Machine-learning estimates, not calculations

When the NdCd(100)/ThCu2P2(10-11) interface is calculated with estimated r²SCAN+rVV10 (remark: this method failed a lab check: work of separation), the work of separation is 2.11 J/m².

We ran estimated r²SCAN+rVV10 on the MnIr(101)/LuIr2(111) interface and found that its work of separation is 4.63 J/m².

When the Be(0001)/PrPt2(100) interface is calculated with estimated r²SCAN+rVV10, the work of separation is 3.21 J/m².

When P42/mnm TaO2(110) on R-3m Sb(0001) is calculated with estimated r²SCAN+rVV10, the work of separation is 0.51 J/m².